Estimates, from a fitted model

The ML-estimated formation enthalpy associated with UH₈Cu₈ is -0.06 eV/atom. The ML-estimated formation enthalpy associated with U₃Si₇ is -0.48 eV/atom.